FeHf4N2 (No. 63)
functional: ML-DFT (r2SCAN)
bulk resistivity at room temperature: 50 μΩ·cm

Al3ZnAu4Sr2 (No. 115)
functional: ML-PBEsol + SOC
bulk resistivity at room temperature: 29 μΩ·cm

Bi5Ru (No. 189)
functional: ML-DFT (r2SCAN)
bulk resistivity at room temperature: 104 μΩ·cm

SrIn3O6 (No. 148)
functional: ML-DFT (r2SCAN)
bulk resistivity at room temperature: 79 μΩ·cm